Predictions of a model fitted to DFT (not first-principles results):

We ran ML-r2SCAN+rVV10 with HSE06 band edges on a film of Lu₂SiO₅(201̄) (C2/c) on SnSe(100) (Pnma) and found that its VBO (Lu₂SiO₅ − SnSe) is -3.28 eV.
When a film of AgInSe₂(110) (I4̄2d) on Na₃OCl(110) (Pm3̄m) is calculated with ML-r2SCAN+rVV10 with HSE06 band edges, the VBO (AgInSe₂ − Na₃OCl) is 0.50 eV.